Estimated by a model fitted to DFT

Formula; Space group; Case; Method; Remark; Result
baddeleyite (ZrO2); -; Ga(Zr)–Na(i) center; surrogate HSE; shallow levels aren't counted; (0/+) donor level above the valence band 0.58 eV
Si-I; -; B(Si)–S(Si) center; estimated HSE; shallow levels aren't counted; (0/+) donor level above the valence band 0.84 eV
beta-Ga2O3; -; S(O)–Be(i) center; ML-predicted HSE; shallow levels aren't counted; (2+/4+) transition level above the valence band 1.1 eV
alpha-Al2O3; #167; Be(Al)–Zr(Al) center; ML-estimated HSE; shallow levels aren't counted; (+/2+) double donor level above the valence band 0.49 eV